## Ir<sub>4</sub>NiB<sub>4</sub> (space group P4<sub>2</sub>/n), single B ↔ Ir site swap, charge: 0
ML-r2SCAN results
formation energy of a pair of neighbouring anti-site defects: 3.48 eV